Machine-learning estimates, not calculations

rutile SnO2 (P42/mnm), Fe interstitial as a nearest neighbour of the Ga_O substitutional defect
functional: estimated HSE06
equilibrium binding energy at the valence band's top: -2.94 eV

α-Al2O3, complex of Ga on the O site and La in place of one Al atom
functional: ML-predicted HSE06
remark: shallow levels aren't counted
thermodynamic charge transition level (0/-1) from the valence band: 4.43 eV

β-Si3N4, 0 state of Cr_i
functional: ML-estimated r2SCAN
migration enthalpy: 0.43 eV

monoclinic HfO2, Cd on Hf's site next to Li on Hf's site
functional: ML-estimated HSE06
remark: shallow levels aren't counted
transition level below conduction band (-3/-5): 3.26 eV

wurtzite AlN, C_i defect and C occupying one Al site side by side
functional: ML-estimated HSE06
pair binding energy for a Fermi level at mid-gap: 3.4 eV

bixbyite Y2O3, Be_Y substitution next to substitutional Sc on the Y sublattice
functional: ML-HSE06
remark: shallow levels aren't counted
transition level above valence band (-1/-2): 5.5 eV

4H-SiC, Ba on Si's site next to O on C's site
functional: ML-HSE06
binding energy of the complex formed via Ba_Si(-1) + O_C(+2) → Ba_Si–O_C(+1): 3.45 eV

β-Ga2O3, complex of Si in place of one Ga atom and Y at a Ga site
functional: surrogate HSE06
fixed-charge binding energy (q = +1): 0.1 eV

α-quartz SiO2, Ge on Si's site next to interstitial C
functional: surrogate HSE06
remark: shallow levels aren't counted
ε(+2/+1) measured down from the conduction band edge: 5.71 eV

zincite (zinc oxide), zinc-site tin paired with vanadium at an interstitial site
functional: ML-estimated HSE06
binding energy (positive if they attract) (Sn_Zn(+1) + vanadium_i(+1) + e⁻ → Sn_Zn–vanadium_i(+1)): 0.51 eV

zinc-blende GaAs (F-43m), complex of substitutional Ti on the Ga site and Ga on the As sublattice at nearest-neighbour separation
functional: surrogate HSE06
remark: shallow levels aren't counted
E(0/-1) − E_VBM: 0.45 eV

bulk 2H-WSe2, complex of Ge in place of one W atom and N at a Se site
functional: ML-HSE06
binding energy of the pair in charge state -3: -0.85 eV

diamond cubic Si, nearest-neighbor pair of a Ni atom at an interstitial site and an extra, interstitial Li atom
functional: ML-predicted HSE06
binding energy in the neutral charge state: 0.08 eV

HfZrO4, Ar interstitial in the 0 charge state, ordered ferroelectric
functional: ML-predicted HSE06
kinetic barrier to long-range diffusion: 1.51 eV

cuprite Cu2O, first-neighbour pair formed by C occupying one O site and H at an interstitial site
functional: estimated HSE06
binding energy (positive if they attract) (C_O(0) + H_i(0) → C_O–H_i(0)): 1.14 eV

cubic diamond (C), titanium atom occupying a carbon site next to a sodium atom at an interstitial site
functional: ML-estimated HSE06
association energy for Ti_C(-1) + Na_i(+1) → Ti_C–Na_i(0): 2.12 eV

anatase TiO2 (I41/amd), Hf-on-Ti substitution with a single Zn atom replacing Ti as its nearest neighbour
functional: ML-HSE06
complex binding energy, Hf_Ti(0) + Zn_Ti(+1) → Hf_Ti–Zn_Ti(+1): 0.12 eV

quartz-type GeO2, nearest-neighbour configuration of a vacancy left by a missing Ge atom and an extra Co atom between lattice sites
functional: ML-predicted HSE06
remark: shallow levels aren't counted
position of the -2/-3 level above the VBM: 4.39 eV

InGaZnO4 (P2/m), Al_In-Mg_In pair, an ordered alloy
functional: surrogate HSE06
binding energy (positive if they attract) (Fermi level at the valence band's top): 0.18 eV

diamond-cubic Ge (Fd-3m), V_Ge-C_i complex
functional: ML-predicted HSE06
binding energy (positive if they attract) (v_Ge(0) + C_i(+1) → v_Ge–C_i(+1)): 2.62 eV

CdTe (F-43m), C_i(+2), zinc-blende
functional: ML-predicted r2SCAN
kinetic barrier to long-range diffusion: 0.81 eV

MgO, Pt_int carrying total charge +2, rock-salt
functional: surrogate HSE06
kinetic barrier to long-range diffusion: 1.29 eV

wurtzite GaN (P63mc), Si_N-V_Ga pair
functional: surrogate HSE06
binding energy of the pair in charge state +4: 7.74 eV

2H-MoS2 (P63/mmc), Mo monovacancy adjacent to substitutional As on the S site
functional: surrogate HSE06
stabilization energy of the pair in As_S(-1) + v_Mo(-1) → As_S–v_Mo(-2): 0.9 eV